## CoVZr (I4/mmm)
ML-r2SCAN results
magnetic moment: 0.00 Bohr magnetons per atom

## ZnIr2Y2 (C2/c)
ML-r2SCAN results
absorptive part of the interband relative permittivity at 1.25 eV: 26

## Zn8CrCa2 (P-1)
ML-r2SCAN+U results
Poisson ratio: 0.31

## Ru2Pd2Fe3Cr6Ti3 (Cmmm)
ML-r2SCAN results
solar absorptance of an opaque sample: 39 %